# Surrogate-model predictions for possibly hypothetical materials (not calculations)

Q: What does ML-r2SCAN+rVV10 shifted to the HSE06 gap give for monoclinic Sr3In2As4 (space group C2/c, No. 15)?
A: The birefringence at long wavelengths is 0.16.

Q: What does ML-r2SCAN shifted to the HSE06 gap give for triclinic CaZr2P2WO13 (space group P1, No. 1)?
A: The birefringence at long wavelengths is 0.05.

Task: estimate the ML-r2SCAN+U shifted to the HSE06 gap result for tetragonal AgNiGaF6 (space group I-42m, No. 121).
Answer: birefringence at long wavelengths 0.008

Task: estimate the ML-r2SCAN shifted to the HSE06 gap result for SrCdAsF (space group P4/nmm).
Answer: birefringence at long wavelengths 0.19

Task: estimate the ML-r2SCAN+rVV10 shifted to the HSE06 gap result for monoclinic H20C22BrN11O2 (space group P21/c, No. 14).
Answer: birefringence at long wavelengths 0.4

Task: estimate the ML-r2SCAN shifted to the HSE06 gap result for AlInFe2Cu2O8 (space group Cm).
Answer: birefringence at long wavelengths 0.10

Task: estimate the ML-r2SCAN+rVV10 shifted to the HSE06 gap result for RbH2Cl (space group Pmmn).
Answer: birefringence at long wavelengths 0.03

Task: estimate the ML-r2SCAN shifted to the HSE06 gap result for CdAl2Se4 (space group P-42m).
Answer: birefringence at long wavelengths 0.020

Task: estimate the ML-r2SCAN shifted to the HSE06 gap result for BaSiTeO6 (space group P312).
Answer: birefringence at long wavelengths 0.04

Q: What does ML-r2SCAN shifted to the HSE06 gap give for BiPO4 (space group P21/c)?
A: The birefringence at long wavelengths is 0.04.

Task: estimate the ML-r2SCAN shifted to the HSE06 gap result for orthorhombic lanthanum stannate (La2Sn2O7) (space group Cmc21, No. 36).
Answer: birefringence at long wavelengths 0.025

Q: What does ML-r2SCAN+rVV10 shifted to the HSE06 gap give for C6H4IN3 (space group P21/c)?
A: The birefringence at long wavelengths is 0.4.

Q: What does ML-r2SCAN shifted to the HSE06 gap give for triclinic Zr9Hg2Ru12I4O48 (space group P-1, No. 2)?
A: The birefringence at long wavelengths is 0.3.

Q: What does ML-r2SCAN shifted to the HSE06 gap give for orthorhombic strontium sulfate (SrSO4) (space group Cmcm, No. 63)?
A: The birefringence at long wavelengths is 0.04.

Task: estimate the ML-r2SCAN shifted to the HSE06 gap result for monoclinic CsNaBe2F6 (space group C2/c, No. 15).
Answer: birefringence at long wavelengths 0.004

Task: estimate the ML-r2SCAN shifted to the HSE06 gap result for Rb3LiAs2O5 (space group Cm).
Answer: birefringence at long wavelengths 0.07

Task: estimate the ML-r2SCAN+rVV10 shifted to the HSE06 gap result for tetragonal MgNiSeF2 (space group P4mm, No. 99).
Answer: birefringence at long wavelengths 0.4

Q: What does ML-r2SCAN+rVV10 shifted to the HSE06 gap give for CsRb2PaO4 (space group P1)?
A: The birefringence at long wavelengths is 0.08.

Task: estimate the ML-r2SCAN+rVV10 shifted to the HSE06 gap result for monoclinic NaLi2In4AgSe8 (space group P2/m, No. 10).
Answer: birefringence at long wavelengths 0.10

Task: estimate the ML-r2SCAN shifted to the HSE06 gap result for Zr4Ti2Ga6O21 (space group P1).
Answer: birefringence at long wavelengths 0.08

Q: What does ML-r2SCAN+rVV10 shifted to the HSE06 gap give for triclinic Si2Se3 (space group P1, No. 1)?
A: The birefringence at long wavelengths is 0.19.

Q: What does ML-r2SCAN+rVV10 shifted to the HSE06 gap give for tetragonal Na3Cd2Cl7 (space group I4/mmm, No. 139)?
A: The birefringence at long wavelengths is 0.005.

Q: What does ML-r2SCAN shifted to the HSE06 gap give for tetragonal Ba3Y2O5Br2 (space group I4/mmm, No. 139)?
A: The birefringence at long wavelengths is 0.013.

Task: estimate the ML-r2SCAN+rVV10 shifted to the HSE06 gap result for monoclinic C11H13ClN2O (space group P21, No. 4).
Answer: birefringence at long wavelengths 0.21

Task: estimate the ML-r2SCAN+U shifted to the HSE06 gap result for rhombohedral MnGe12SeO25 (space group R3m, No. 160).
Answer: birefringence at long wavelengths 0.03

Q: What does ML-r2SCAN shifted to the HSE06 gap give for orthorhombic LiAlP2S6 (space group Fdd2, No. 43)?
A: The birefringence at long wavelengths is 0.19.

Task: estimate the ML-r2SCAN+U shifted to the HSE06 gap result for C20H28CoNa2O26 (space group P-1).
Answer: birefringence at long wavelengths 0.3

Q: What does ML-r2SCAN+U shifted to the HSE06 gap give for orthorhombic Na9Fe5Ru3O17 (space group Pmn21, No. 31)?
A: The birefringence at long wavelengths is 0.3.

Task: estimate the ML-r2SCAN+rVV10 shifted to the HSE06 gap result for C18H12Br2Te4 (space group P21/c).
Answer: birefringence at long wavelengths 0.7

Task: estimate the ML-r2SCAN shifted to the HSE06 gap result for triclinic LiScZr15O31 (space group P1, No. 1).
Answer: birefringence at long wavelengths 0.15

Q: What does ML-r2SCAN+rVV10 shifted to the HSE06 gap give for trigonal cesium antimony chloride (Cs3Sb2Cl9) (space group P-3m1, No. 164)?
A: The birefringence at long wavelengths is 0.006.

Task: estimate the ML-r2SCAN shifted to the HSE06 gap result for KV3O8 (space group P21/m).
Answer: birefringence at long wavelengths 0.17